Surrogate-model predictions

## gallium antimonide-I, tellurium–chlorine complex (Te_Sb–Cl_Sb)
estimated hybrid DFT (HSE06) results
pair binding energy (neutral defects, positive if bound): 0.34 eV

## alpha-alumina in #167, rhenium–arsenic complex (Re_Al–As_O)
surrogate hybrid DFT (HSE06) results
pair binding energy (As_O^{-1} + Re_Al^{-2} → (As_O–Re_Al)^{-3}, positive if bound): 0.24 eV

## sinoite (disilicon dinitride oxide), zinc–oxygen complex (Zn_Si–O_N)
ML-predicted hybrid DFT (HSE06) results
pair binding energy (neutral defects, positive if bound): 5.61 eV

## CuAu-I ordered In0.5Ga0.5As, tantalum–magnesium complex (Ta_Ga–Mg_Ga), chemically ordered alloy
ML-estimated hybrid DFT (HSE06) results
pair binding energy (Mg_Ga^{-1} + Ta_Ga^{+1} → (Mg_Ga–Ta_Ga)^{0}, positive if bound): 0.32 eV

## C in Fd-3m, Be on C's site next to Re on C's site
ML-hybrid DFT (HSE06) results
pair binding energy (neutral defects, positive if bound): 7.81 eV

## 4H-silicon carbide, carbon–copper complex (C_i–Cu_C)
ML-hybrid DFT (HSE06) results
pair binding energy (Cu_C^{+1} + C_i^{+2} → (Cu_C–C_i)^{+3}, positive if bound): 2.52 eV

## zircon-type hafnium silicate, sodium–carbon complex (Na_i–C_Si)
ML-predicted hybrid DFT (HSE06) results
pair binding energy (EF at the CBM, positive if bound): 1.31 eV

## 2H-tungsten diselenide, chromium–fluorine complex (Cr_i–F_Se)
surrogate hybrid DFT (HSE06) results
pair binding energy (EF at the CBM, positive if bound): 1.14 eV

## w-aluminum nitride, lutetium–arsenic complex (Lu_Al–As_Al)
ML-hybrid DFT (HSE06) results
pair binding energy (EF at the CBM, positive if bound): 0.66 eV

## 2H-tungsten disulfide in #194, selenium–oxygen complex (Se_S–O_S)
ML-hybrid DFT (HSE06) results
pair binding energy (O_S^{0} + Se_S^{0} → (O_S–Se_S)^{0}, positive if bound): 0.01 eV

## zincblende Si0.5Ge0.5, chromium–oxygen complex (Cr_i–O_Si), chemically ordered alloy
ML-predicted hybrid DFT (HSE06) results
pair binding energy (EF at the CBM, positive if bound): 1.73 eV

## zincblende gallium arsenide, tellurium–silicon complex (Te_As–Si_As)
surrogate hybrid DFT (HSE06) results
pair binding energy (Si_As^{-1} + Te_As^{+1} → (Si_As–Te_As)^{0}, positive if bound): 0.28 eV

## cubic scandium oxide, sulfur–fluorine complex (S_O–F_O)
surrogate hybrid DFT (HSE06) results
pair binding energy (EF at midgap, positive if bound): 0.24 eV

## diamond cubic Si in Fd-3m, Te on Si's site next to interstitial Cr
estimated hybrid DFT (HSE06) results
pair binding energy (EF at the VBM, positive if bound): -0.56 eV

## β-silicon nitride, magnesium–iron complex (Mg_Si–Fe_Si)
ML-estimated hybrid DFT (HSE06) results
pair binding energy (EF at the VBM, positive if bound): 0.9 eV

## ordered Hf0.5Zr0.5O2 in #7, silver–silver complex (Ag_Zr–Ag_Hf), chemically ordered alloy
estimated hybrid DFT (HSE06) results
pair binding energy (Ag_Hf^{-2} + Ag_Zr^{-2} → (Ag_Hf–Ag_Zr)^{-4}, positive if bound): 0.19 eV

## hexagonal gallium nitride, oxygen–lithium complex (O_i–Li_Ga)
surrogate hybrid DFT (HSE06) results
pair binding energy (Li_Ga^{+1} + O_i^{+1} → (Li_Ga–O_i)^{+2}, positive if bound): 2.13 eV

## 2H-molybdenum disulfide, tantalum–tantalum complex (Ta_Mo–Ta_Mo)
ML-predicted hybrid DFT (HSE06) results
pair binding energy (neutral defects, positive if bound): -0.18 eV

## wurtzite zinc oxide, sulfur–germanium complex (S_O–Ge_Zn)
surrogate hybrid DFT (HSE06) results
pair binding energy (neutral defects, positive if bound): 0.17 eV

## hexagonal La2O3 in P-3m1, Lu on La's site next to Si on O's site
ML-predicted hybrid DFT (HSE06) results
pair binding energy (Lu_La^{0} + Si_O^{-1} → (Lu_La–Si_O)^{-1}, positive if bound): 0.49 eV

## cubic aluminum arsenide, niobium–gallium complex (Nb_Al–Ga_Al)
surrogate hybrid DFT (HSE06) results
pair binding energy (Ga_Al^{0} + Nb_Al^{+2} → (Ga_Al–Nb_Al)^{+2}, positive if bound): 0.02 eV

## diamond-cubic germanium, iron–boron complex (Fe_i–B_Ge)
ML-predicted hybrid DFT (HSE06) results
pair binding energy (B_Ge^{-1} + Fe_i^{+1} → (B_Ge–Fe_i)^{0}, positive if bound): 0.47 eV

## monoclinic gallium oxide, yttrium–sodium complex (Y_Ga–Na_Ga)
ML-predicted hybrid DFT (HSE06) results
pair binding energy (Na_Ga^{-1} + Y_Ga^{0} → (Na_Ga–Y_Ga)^{-1}, positive if bound): 0.15 eV

## alpha-quartz SiO2 in P3221, interstitial Li next to interstitial O
surrogate hybrid DFT (HSE06) results
pair binding energy (Li_i^{+1} + O_i^{-2} → (Li_i–O_i)^{-1}, positive if bound): 3.05 eV